Estimates for ideal, clean interfaces

Pt3Sn(111) in contact with tantalum nitride (10−10) (tungsten carbide type); ML-r2SCAN+rVV10 (remark: this method has passed no lab check, and failed one on pairs that react); interfacial work of separation 1.57 J/m^2
palladium monosilicide (101)/barium hydride (100); ML-r2SCAN+rVV10 (remark: this method failed a lab check: work of separation); interfacial work of separation 1.45 J/m^2
titanium(0001) in contact with CrB-type tantalum monoboride (111); ML-r2SCAN+rVV10 (remark: this method has passed no lab check, and failed one on pairs that react); interfacial work of separation 5.2 J/m^2
trinickel phosphide (110)/thorium oxyselenide (001); ML-r2SCAN+rVV10 (remark: this method failed a lab check: work of separation); interfacial work of separation 1.01 J/m^2
RbAgO(110)/BaAl2Te4(100); ML-r2SCAN+rVV10; interfacial work of separation 0.24 J/m^2
Ti2GaN(10-10)/MgPd(100); ML-r2SCAN+rVV10; interfacial work of separation 2.11 J/m^2
HoMg(110)/Co2Al9(001); ML-r2SCAN+rVV10; interfacial work of separation 2.64 J/m^2
zirconium monosilicide (010)/ScRh3(110); ML-r2SCAN+rVV10; interfacial work of separation 4.31 J/m^2
nickel(100)/scandium fluoride (100); ML-r2SCAN+rVV10 (remark: this method failed a lab check: work of separation); interfacial work of separation 0.67 J/m^2
cobalt monoboride (001)/silver zinc tin sulfide (103); ML-r2SCAN+rVV10 (remark: this method failed a lab check: work of separation); interfacial work of separation 2.38 J/m^2
indium monotelluride (111)/calcium tungstate (112); ML-r2SCAN+rVV10 (remark: this method failed a lab check: work of separation); interfacial work of separation 0.45 J/m^2
zinc(10-10)/barium carbonate (001); ML-r2SCAN+rVV10 (remark: this method failed a lab check: work of separation); interfacial work of separation 0.34 J/m^2
Cmcm TiSi2(010) on Pm-3m TbZn(100); ML-r2SCAN+rVV10; interfacial work of separation 3.89 J/m^2
P-3m1 Zr5Te6(10-11) on I-42d CuGaTe2(110); ML-r2SCAN+rVV10 (remark: this method failed a lab check: work of separation); interfacial work of separation 0.71 J/m^2
copper gallium diselenide (110)/sodium selenide (110); ML-r2SCAN+rVV10; interfacial work of separation 0.48 J/m^2
P41212 Ti5Si4(001) on P63/mmc C(0001); ML-r2SCAN+rVV10; interfacial work of separation 0.92 J/m^2